Calculated results with some random noise added

approximate HSE06 hybrid DFT predicts that a Hᵢ-Oᵢ pair in monoclinic HfO₂ (P2₁/c) has an Ec − ε(1-/3-) of 0.86 eV.
approximate HSE06 hybrid DFT gives Mg on Al's site in α-Al2O3 (R-3c) an Ec − ε(0/1-) of 7.06 eV.
approximate HSE06 hybrid DFT predicts that Zn on Al's site next to a vacancy of Al in wurtzite AlN (P63mc) (remark: Zn_Al–v_Al(-4) may not be converged; Zn_Al–v_Al can rearrange into a lower defect) has an Ec − ε(3-/4-) of 2.02 eV.
approximate HSE06 hybrid DFT gives a Li_Be-V_Be pair in wurtzite BeO (remark: Li_Be–v_Be(+2) can rearrange into a lower defect; the host may rearrange around Li_Be–v_Be(+2); Li_Be–v_Be(+1) can rearrange into a lower defect; Li_Be–v_Be can rearrange into a lower defect) an Ec − ε(2+/1+) of 9.23 eV.
approximate HSE06 hybrid DFT gives a C_O-Ca_Ga pair in monoclinic Ga₂O₃ (remark: the host may rearrange around C_O–Ca_Ga(+1)) an Ec − ε(1+/0) of 1.3 eV.